Neural-network predictions for known or invented materials

* Zn4Sb6N12S in I-43m, cubic: ML-r²SCAN high-frequency dielectric constant 6.48